Learned estimates of DFT results

Crystal	Symmetry	Theory	Hole eff. mass [m0]
Rb3TlCo2Br8	Pmmn	ML-r²SCAN+U+rVV10	5.7
Fr3Bi2P3Se12	P2_1/c	ML-r²SCAN+rVV10	3.22
MnFeTiO4	Pnma	ML-r²SCAN+U	12.9
ScCrIrAuCl12	P-1	ML-r²SCAN+U+rVV10	5.9
Fr2GdAgCl6	Fm-3m	ML-r²SCAN+rVV10	1.17
PdCrF6	R-3	ML-r²SCAN+U+rVV10	4.6
CsKRuF6	Cm	ML-r2SCAN	33
Li3Cd(GeO3)(VO4)	P21	ML-r2SCAN	6.2